Machine-learning estimates, not calculations

When the copper-nitrogen pair (Cu_i–N_i) in corundum (Al2O3) is calculated with estimated HSE06 hybrid DFT (remark: shallow levels aren't counted), the donor level (+1/0) above E_v is 3.6 eV.

When the silicon-chromium pair (Si_Hf–Cr_i) in o-HfO2 in Pca21, No. 29 is calculated with surrogate HSE06 hybrid DFT (remark: shallow levels aren't counted), the acceptor level (0/-1) above E_v is 4.82 eV.